Machine-learning estimates, not calculations

| crystal | method | remark | work of separation [J/m²] |
|---|---|---|---|
| Im-3m Ta(110) on P4/nmm BiOCl(001) | estimated r²SCAN+rVV10 | this method failed a lab check: work of separation | 0.84 |
| Pt(111)/NbO(110) | estimated r²SCAN+rVV10 | this method has passed no lab check, and failed one on pairs that react | 3.92 |
| hexagonal Nb2GaC(0001) deposited on orthorhombic InS(101) | estimated r²SCAN+rVV10 | this method failed a lab check: work of separation | 3.33 |
| cubic ErSb(100) deposited on half-Heusler DyNiSb(110) | estimated r²SCAN+rVV10 | this method failed a lab check: work of separation | 1.5 |
| Fd-3m LaPt2(111) on R-3m PdCoO2(0001) | estimated r²SCAN+rVV10 | - | 4.82 |
| rhombohedral YI3(0001) deposited on zircon-type CaCrO4(100) | estimated r²SCAN+rVV10 | - | 0.27 |
| monoclinic NbSe3(10-1) deposited on cubic SrO(100) | estimated r²SCAN+rVV10 | this method failed a lab check: work of separation | 0.37 |
| tetragonal PaAs2(001) deposited on cubic ZrN(100) | estimated r²SCAN+rVV10 | - | 1.36 |
| delafossite PtCoO2(0001) deposited on orthorhombic Ca2Si(011) | estimated r²SCAN+rVV10 | this method failed a lab check: work of separation | 4.13 |
| hexagonal Ru(0001) deposited on rhombohedral ZnTiO3(0001) | estimated r²SCAN+rVV10 | this method failed a lab check: work of separation | 1.38 |
| fcc Pd(111) deposited on fcc Ni(100) | estimated r²SCAN+rVV10 | - | 4.41 |
| cubic RhSi(100) deposited on hexagonal AuSn(10-11) | estimated r²SCAN+rVV10 | - | 1.8 |